Estimates, from a fitted model

IIRC the ML-estimated enthalpy of formation of NaTl3 is around -0.15 eV/atom.
IIRC the ML-estimated electron effective mass of BaIn2Ni3Sn4O15 is around 0.217 m0.